Machine-learning estimates, not calculations

Crystal & Method & Remark & W$_{sep}$ [J/m^2] \\
\hline
P4/mmm FePt(001) on P42/mnm MoO2(101) & ML-r2SCAN+rVV10 & - & 2.71 \\
rhombohedral Bi$_{3}$Se$_{4}$(0001) on a trigonal Ni$_{2}$In$_{3}$(0001) substrate & ML-r2SCAN+rVV10 & - & 0.6 \\
P-6m2 WN(0001) on P213 CoSi(111) & ML-r2SCAN+rVV10 & - & 5.47 \\
Mg(0001) on Ca-ended CaSnO3(010) (orthorhombic perovskite structure) & ML-r2SCAN+rVV10 & this method failed a lab check: a work of adhesion's change between two substrates & 1.05 \\
cubic BAs(111)A on a cubic CdF$_{2}$(111) substrate & ML-r2SCAN+rVV10 & - & 1.89 \\
cubic GaP(110) on a cubic Ca$_{3}$SnO(110) substrate & ML-r2SCAN+rVV10 & - & 0.98 \\
cubic RbI(110) on an orthorhombic Si$_{2}$N$_{2}$O(110) substrate & ML-r2SCAN+rVV10 & - & 0.47 \\
hexagonal LaCu$_{2}$(10$\bar{1}$1) on a cubic Ni(111) substrate & ML-r2SCAN+rVV10 & - & 3.39 \\